Learned estimates of DFT results for possibly hypothetical materials (not calculations)

ML-r²SCAN+rVV10 run on Y5Si3 (0001) (P6_3/mcm) on top of bismuth (0001) (R-3m) (remark: this method failed a lab check) finished: interfacial work of separation = 1.78 J/m2
ML-r²SCAN run on MnPdRhGa (space group P-4m2, tetragonal) finished: predicted electronic band gap = 0.00 eV
ML-r²SCAN+rVV10 run on BaMgSb2Te4S (space group R3c, rhombohedral) (remark: without LO-TO splitting) finished: highest optical phonon frequency at Γ = 300 cm^-1
ML-r²SCAN+rVV10 run on amorphous Si91Fe9 oxide (remark: a learned potential made the glass) finished: E = 67 GPa